Estimates from a network trained on simulations for materials that may not exist (not first-principles results)

At the ML-HSE06 hybrid DFT level, NbTlRbOF5 (No. 9) shows an ion-clamped dielectric constant of 2.55.

According to ML-r2SCANh, RaSr3Zr4O12 (P4/mmm) has an ion-clamped dielectric constant of 4.12.